ML-r2SCAN+rVV10 gives La4O4Se3 (010)/NiO (100) (remark: this method failed a lab check) a work of separation W_sep of 1.02 J/m2.

ML-r2SCAN meta-GGA predicts that CdBeO2 in No. 26 has a ΔE_f of -1.99 eV per atom.